Learned estimates of DFT results for possibly hypothetical materials (not first-principles results).

formula & functional & remark & estimated band gap energy by the Tauc method [eV] \\
\hline
Sr₀.₈₃Hf₀.₁₇O₁.₁₇ glass & ML-r²SCAN with HSE06's shift & a learned potential made the glass; this method failed a lab check & 4.23 \\
Sb₉Se₈₁Te₁₀ glass & ML-r²SCAN with HSE06's shift & a learned potential made the glass; this method failed a lab check & 1.10 \\
Ga₅₉Se₂₁Te₂₀ glass & ML-r²SCAN with HSE06's shift & a learned potential made the glass; this method failed a lab check & 0.93 \\
Pb₁₆S₅Te₇₉ glass & ML-r²SCAN with HSE06's shift & a learned potential made the glass; this method failed a lab check & 0.52 \\
P₉S₃₀Sb₁₃Si₄₈ glass & ML-r²SCAN with HSE06's shift & a learned potential made the glass; this method failed a lab check & 1.22 \\
Si₀.₆₅B₀.₁₈Ca₀.₁₇OxNy glass (N/(N+O) = 0.71) & ML-r²SCAN with HSE06's shift & a learned potential made the glass; this method failed a lab check & 4.69 \\
P₇Sb₂₉Te₆₄ glass & ML-r²SCAN with HSE06's shift & a learned potential made the glass; this method failed a lab check & 0.60 \\
amorphous Si62Al20Ni18 oxide & ML-r²SCAN with HSE06's shift & a learned potential made the glass; this method failed a lab check & 5.26 \\